Surrogate-model predictions for known or invented materials (not calculations).

When Pu2ThZn4SiN8 [Fd-3m, no. 227] is calculated with ML-DFT-r2SCAN, the mh* is 1.72 m0.
When CaTiBe2Ge2 [P-3m1, no. 164] is calculated with ML-DFT-r2SCAN, the estimated band gap Eg is 0.00 eV.
We ran ML-DFT-r2SCAN on Cd3I5 [C2/m, no. 12] and found that its bulk elastic modulus is 11.2 GPa.
We ran ML-DFT-HSE06 on Sn2GeOsS4 [Cmc2_1, no. 36] and found that its high-frequency relative permittivity is 10.9.
We ran ML-DFT-r2SCAN on Zn2SnGeN4 [Pmn2_1, no. 31] and found that its electronic part of the relative permittivity at the r²SCAN level is 6.37.
When the (112) surface of MoPt [P4/mmm] is calculated with ML-r2SCAN+rVV10, the work function φ is 4.58 eV.
We ran ML-r2SCAN, quasi-harmonic to first order on CaBe2P2 [I4/mcm, no. 140] and found that its r²SCAN orientation-averaged coefficient of linear thermal expansion at 300 K is 13.5 ×10⁻⁶ K⁻¹.
We ran ML-DFT-r2SCAN on the interchange of one Li atom and one Rh atom in Li4Th5Al8Rh2 [F-43m, no. 216] (charge: 0) and found that its antisite pair formation energy (nearby sites) is 0.74 eV.
We ran an ML model of the study of adsorption in HSE06+D4 (starting from r2SCAN's structures) on the (112) surface plane of Hf2Pt9In [P4/mmm, no. 123] and found that its H* adsorption energy ΔE_ads (hybrid DFT, HSE06+D4) is -0.97 eV.
When Ta6IrZn [Pm-3] is calculated with ML-DFT-r2SCAN, the rigidity modulus is 109 GPa.
When InAlF6 [Fm-3m, no. 225] is calculated with ML-HSE06 with spin-orbit coupling where it matters, over all directions, the electron effective mass is 0.56 m0.
We ran ML-r2SCAN+rVV10 on In(101) on Pd2Si(10−11) (Fe2P structure) (remark: this method failed a lab check) and found that its separation work is 1.91 J m-2.
We ran ML-r2SCAN+rVV10 with HSE06 band edges on monolayer ZrS3 on WSi2(110) (remark: this method failed a lab check) and found that its n-SBH is 0.10 eV.
We ran ML-DFT-r2SCAN on the (001) surface plane of La4N5 [P-1, no. 2] and found that its work function φ is 2.12 eV.
We ran ML-r2SCAN+U on the (110) surface plane of AlWO4 [P2_1/c, no. 14] and found that its ionization potential is 5.91 eV.
When La2Cu2O2WS [P4mm, no. 99] is calculated with ML-DFT-r2SCAN (remark: without LO-TO splitting), the ω_max(Γ) is 481 1/cm.
We ran ML-DFT-r2SCAN on MnNi [Cm, no. 8] and found that its bare plasma frequency ωpl is 3.34 eV.
When Rb3CaSc2AlAsF17 [P-3c1, no. 165] is calculated with ML-DFT-r2SCAN, the electron effective mass is 20.0 m0.
When FrCdCl3 [Pm-3m, no. 221] is calculated with ML-r2SCAN+rVV10, the mh* is 1.04 m0.
When rhombohedral Ni3C(01-12) on top of rhombohedral RbDyS2(10-14) is calculated with ML-r2SCAN+rVV10 with HSE06 band edges (remark: this method failed a lab check; 4f levels left out), the n-SBH is 0.90 eV.
We ran ML-DFT-r2SCAN on Ba3CdTi2O8 [P-3m1, no. 164] and found that its high-frequency relative permittivity is 3.80.
When the interface of Ba0.5Sr0.5TiO3 with SrSnO3, (001) orientation, at the in-plane lattice constant of KSbO3 is calculated with an ML model of a dielectric-dependent hybrid with spin–orbit coupling (remark: this method failed a lab check), the CBO (SrSnO3 − Ba0.5Sr0.5TiO3) is 0.36 eV.
We ran ML-r2SCAN+rVV10 on a neutral Bi monovacancy (VBi) in BiSe3 [R-3m, no. 166] (Bi-rich chemical potentials) and found that its ΔEf is 1.84 eV.
We ran ML-DFT-r2SCAN on the (103) surface plane of Mg2Y3 [I4/mmm, no. 139] and found that its E_surf is 1.03 J m-2.
We ran ML-DFT-r2SCAN on CaAl4S7 [Pmn21] and found that its electron effective mass is 0.71 m0.
We ran ML-DFT-r2SCAN on a-ZrO2 with a CuZr metal gate (remark: a learned potential made the glass) and found that its unrelaxed work of adhesion is 3.72 J m-2.
We ran ML-DFT-r2SCAN on AgMgGaF6 [P-31c, no. 163] and found that its low-frequency dielectric constant is 5.73.
We ran ML-r2SCAN+rVV10 with HSE06 band edges on a tetragonal MgF2(100)/α-Ge3N4(10-10) heterostructure and found that its VBO (MgF2 − Ge3N4) is -4.41 eV.
We ran ML-r2SCAN+U on CaCr(PO4)2 [P-3, no. 147] and found that its E_form is -2.56 eV/atom.
We ran ML-DFT-r2SCAN on Ir and Ru on each other's sites in Ca2RuIrSe6 [C2/m] (charge: 0) and found that its antisite pair formation energy (nearby sites) is -0.01 eV.
When a F atom occupying an O lattice site (FO) in zircon-type terbium phosphate is calculated with ML-DFT-HSE06 (remark: further charges may be stable; 4f levels left out), the transition level ε(0/+) measured from the VBM is 4.85 eV.
When the (10-10) surface plane of Ti2MnFe3 [P6_3/mmc, no. 194] is calculated with an ML model of the study of adsorption in HSE06 (starting from r2SCAN+rVV10's structures), the DFT-HSE06 adsorption energy of atomic hydrogen is -1.06 eV.